{"compound": "GaNbTa2 intermetallic", "space_group": "Fm-3m", "system": "(311) slab", "method": "ML-r2SCAN meta-GGA", "surface formation energy [J/m^2]": 2.09}
{"compound": "Ba2GeBi4S10", "space_group": "P4_2/mbc", "method": "ML-r2SCAN and r2SCAN+rVV10", "electronic dielectric constant": 8.01}
{"compound": "MgIn3Sn2 intermetallic", "space_group": "P4/mmm", "method": "ML-r2SCAN meta-GGA", "predicted band gap [eV]": 0.00}
{"compound": "amorphous Ca55Ta45 oxide", "method": "ML-r2SCAN+rVV10", "remark": "a learned potential made the glass", "E_form [eV/atom]": -3.22}
{"compound": "TiC(100) on top of hexagonal C(0001), fit 2", "method": "ML-r2SCAN+rVV10", "remark": "this method failed a lab check", "work of separation (WoS) [J/m^2]": 0.43}
{"compound": "Fm-3m CsF(100) on R-3m GeSb2Te4(0001)", "method": "ML-r2SCAN+rVV10", "remark": "this method failed a lab check", "work of separation (WoS) [J/m^2]": 0.20}
{"compound": "Ag16PbPt7Ge8Se32", "space_group": "P-4", "system": "(100) slab", "method": "ML-r2SCAN meta-GGA", "surface formation energy [J/m^2]": 0.42}
{"compound": "non-crystalline Si21.9Ta9.8O68.3", "method": "an ML model of a learned potential", "density (d) [g/cm3]": 3.67}